Surrogate-model predictions

A Sb–Li defect pair (Sb_{In}–Li_{In}) in CuAu-I ordered In0.5Ga0.5As (P-4m2, #115) (ordered alloy structure) was studied in estimated HSE06, where its complex binding energy (positive means attraction) for (Li_{In}-Sb_{In}) (q = 0) from Li_{In} (q = -2) + Sb_{In} (q = +2) equals 1.05 eV.